Machine-learning estimates, not calculations

{"formula": "rock-salt ZrN", "case": "vacancy-assisted Pd on N sites (with V_N)", "xc": "ML-r2SCAN", "long-range migration barrier [eV]": 3.68}
{"formula": "Ga2O3", "case": "Sr(Ga) diffusing via V(Ga) [-4], β-phase", "xc": "ML-HSE06", "rate-limiting migration barrier [eV]": 2.34}
{"formula": "LaAlO3", "sg": "R-3c", "case": "Sb interstitial with charge -1, rhombohedral", "xc": "ML-predicted HSE06", "long-range migration barrier [eV]": 0.97}
{"formula": "α-Al2O3", "case": "W in interstitial configuration with charge +6", "xc": "ML-HSE06", "kinetic barrier to long-range diffusion [eV]": 4.94}
{"formula": "SiC", "case": "Zn(i) carrying total charge +1, 4H", "xc": "ML-predicted r2SCAN", "migration energy [eV]": 1.16}
{"formula": "Ge", "sg": "Fd-3m", "case": "interstitial Cl diffusion, diamond-cubic, charge -1", "xc": "ML-predicted r2SCAN", "migration barrier [eV]": 1.17}
{"formula": "ZnS", "sg": "F-43m", "case": "-1 state of Zn-site Nb with an adjacent Zn vacancy, zinc-blende", "xc": "surrogate HSE06", "migration barrier [eV]": 1.67}
{"formula": "AlAs", "case": "+1 state of F substituting As and migrating via a As vacancy, zinc-blende", "xc": "ML-estimated r2SCAN", "energy barrier for diffusion (excluding formation) [eV]": 2.46}
{"formula": "monoclinic ZrO2", "case": "+2 state of interstitially diffusing Ru", "xc": "estimated HSE06", "migration barrier [eV]": 3.62}
{"formula": "ZnTe", "case": "+2 state of the Mn interstitial, zinc-blende", "xc": "ML-estimated r2SCAN", "migration barrier [eV]": 0.62}
{"formula": "Y2O3", "sg": "Ia-3", "case": "migration of interstitial Si, bixbyite, charge +2", "xc": "ML-predicted HSE06", "migration energy [eV]": 1.79}
{"formula": "fluorite-type calcium fluoride", "case": "vanadium hopping between interstitial positions, neutral", "xc": "surrogate HSE06 hybrid DFT", "migration barrier [eV]": 1.45}